{"formula": "amorphous Sb54Hf27Si10Y9 oxide", "xc": "ML-DFT-r2SCAN", "remark": "a learned potential made the glass", "static k value": 14.4}
{"formula": "Si0.64Al0.28Ti0.08OxNy glass (N/(N+O) = 0.33)", "xc": "ML-DFT-r2SCAN", "remark": "a learned potential made the glass", "form. energy [eV/atom]": -2.29}
{"formula": "amorphous S63Se37", "xc": "ML-r2SCAN with HSE06's shift", "remark": "a learned potential made the glass; this method failed a lab check", "estimated optical band gap (Tauc) [eV]": 2.01}
{"formula": "NdMgAsO", "sg": "P4/nmm", "case": "(001) surface, from the bulk band edges", "xc": "ML-DFT-HSE06", "remark": "4f levels left out", "ionisation energy [eV]": 4.71}
{"formula": "CuAlS2(110) (I-42d) with a BaO(100) (Fm-3m) overlayer", "xc": "ML-r2SCAN+rVV10 with HSE06 band edges", "barrier height for holes going from BaO to CuAlS2 [eV]": -0.04}
{"formula": "NaTaO3/SrHfO3 interface on BaSn0.75Ti0.25O3(001)", "xc": "an ML model of a dielectric-dependent hybrid+SOC", "remark": "this method failed a lab check", "barrier height for holes going from NaTaO3 to SrHfO3 [eV]": 0.47}
{"formula": "Cu(111) on In2O3(110) (bixbyite structure)", "xc": "ML-r2SCAN+rVV10 with HSE06 band edges", "Schottky barrier to the conduction band [eV]": 0.00}
{"formula": "V16LaMg7O32", "sg": "I-4", "xc": "ML-DFT-r2SCAN", "estimated energy gap [eV]": 0.19}
{"formula": "MoO3 homobilayer", "xc": "ML-r2SCAN+rVV10", "remark": "this method failed a lab check", "work of separation W_sep [J m⁻²]": 0.381}
{"formula": "Rb2ZrSi2O7", "sg": "P4/m", "case": "chlorine replacing oxygen (ClO)", "xc": "ML-r2SCAN with HSE06 band edges", "remark": "further charges may be stable", "ε(0/−1) − Ev [eV]": 5.60}
{"formula": "Rb2Pd2V2OS7", "sg": "P21", "case": "(30-1) surface", "xc": "ML-r2SCAN+U+rVV10", "ionisation energy [eV]": 5.12}
{"formula": "CaLaAuSe3", "sg": "Cmcm", "xc": "ML-r2SCAN+rVV10", "hole effective mass [mₑ]": 0.89}